Machine-learning estimates, not calculations

With estimated hybrid DFT (HSE06), we obtain for the Pt_Si–Cl_i pair in Si (silicon) a binding energy of the complex for Fermi energy at the valence band edge (energy cost of separating the pair) of 0.52 eV.